Surrogate-model predictions

bulk 2H-MoS2, H at an interstitial site with an extra Ni atom between lattice sites as its nearest neighbour
functional: surrogate HSE06
association energy for H_i(-1) + Ni_i(0) → H_i–Ni_i(-1): 0.58 eV

bixbyite Sc2O3, Be substituting for Sc adjacent to the Sc vacancy
functional: ML-estimated HSE06
binding energy associated with Be_Sc(-1) + v_Sc(-1) → Be_Sc–v_Sc(-2): 0.95 eV

4H-SiC, Zn_Si substitution beside S at a C site
functional: ML-predicted HSE06
remark: shallow levels aren't counted
thermodynamic charge transition level (+1/0) from the valence band: 0.14 eV

h-BN (P63/mmc), Zn substituting for B immediately neighbouring Al on the B sublattice
functional: ML-predicted HSE06
remark: shallow levels aren't counted
0/-1 ionization level above the VBM: 1.88 eV

GaAs (F-43m), W on interstitial sites in the +4 charge state, zinc-blende
functional: estimated r2SCAN
migration energy: 1.81 eV

diamond cubic Si (Fd-3m), substitutional arsenic on the silicon sublattice paired with a lithium atom at an interstitial site
functional: surrogate HSE06
energy lowering upon pairing, As_Si(+1) + Li_i(+1) → As_Si–Li_i(+2): -0.47 eV

hexagonal La2O3, W on the La site next to a H interstitial
functional: ML-estimated HSE06
remark: shallow levels aren't counted
ε(+1/0) referenced to the valence band edge: 3.47 eV

wurtzite GaN, Li on Ga's site next to Ti on Ga's site
functional: ML-HSE06
complex binding energy for total charge +1: 0.36 eV